Rough figures, taken from calculations and perturbed at random

approximate DFT-r2SCAN gives vanadium migration by the interstitial mechanism in Si in Fd-3m (diamond-cubic, charge 0, unpaired electrons: 1) (remark: If the spin changes on the way, to 5 unpaired electrons, the barrier in r2SCAN could be as low as 1.18 eV; In HSE06 the form with 5 unpaired electrons is 0.09 eV lower, and its own barrier is 1.00 eV; If the spin changes on the way, to 3 unpaired electrons, the barrier in r2SCAN could be as low as 1.38 eV; If the spin changes on the way, to 3 unpaired electrons, the barrier in HSE06 could be as low as 1.12 eV) a migration barrier for 3D percolation of 1.88 eV.
approximate DFT-HSE06 gives C on As's site next to Ga on As's site in zinc-blende GaAs in F-43m a complex binding energy (> 0 is attractive) for neutral pair from neutral constituents of 0.21 eV.
approximate DFT-HSE06 gives C on O's site next to a vacancy of O in HfZrO4 in Pc (an ordered alloy) a (0/2−) CTL above the VBM of 4.47 eV.
approximate DFT-HSE06 predicts that the (Ca$_{Hf}$–Ca$_{Hf}$) defect complex in monoclinic HfO$_2$ (remark: the host may rearrange around Ca_Hf–Ca_Hf(0); the host may rearrange around Ca_Hf(0)) has a complex binding energy (> 0 is attractive) for neutral pair from neutral constituents of 0.48 eV.
approximate DFT-HSE06 gives Si vacancy in 4H-SiC in P63mc (remark: v_Si can rearrange into a lower defect) a (−/2−) CTL below the CBM of 0.62 eV.
approximate DFT-HSE06 gives the (V$_{Mo}$–O$_{S}$) defect complex in 2H-MoS$_2$ in P6$_3$/mmc a complex binding energy (> 0 is attractive) for O$_{S}^{0}$ + V$_{Mo}^{-}$ → (O$_{S}$-V$_{Mo}$)$^{-}$ of 0.87 eV.
approximate DFT-HSE06 predicts that the (H$_{i}$–Ga$_{Zn}$) defect complex in B4 ZnO has a complex binding energy (> 0 is attractive) for neutral pair from neutral constituents of -0.54 eV.
approximate DFT-HSE06 predicts that diffusion of yttrium-site hafnium via yttrium vacancies in rhombohedral YOF (q = -2) has a migration energy for two-dimensional diffusion in the (0 0 1) plane of 3.17 eV.
approximate DFT-HSE06 gives C on O's site next to C on Si's site in alpha-quartz SiO2 in P3221 a complex binding energy (> 0 is attractive) for C$_{O}^{0}$ + C$_{Si}^{0}$ → (C$_{O}$-C$_{Si}$)$^{0}$ of 2.48 eV.
approximate DFT-HSE06 gives the (O$_{i}$–In$_{Ga}$) defect complex in beta-Ga$_2$O$_3$ a (0/2−) CTL above the VBM of 3.27 eV.
approximate DFT-HSE06 predicts that Mg on Sc's site next to interstitial H in cubic Sc2O3 in Ia-3 has a (0/2−) CTL below the CBM of 1.83 eV.
approximate DFT-HSE06 gives Mg on Al's site next to a vacancy of Al in alpha-Al2O3 in R-3c (remark: Mg_Al–v_Al(0) can rearrange into a lower defect; Mg_Al–v_Al can rearrange into a lower defect) a (0/−) CTL above the VBM of 1.55 eV.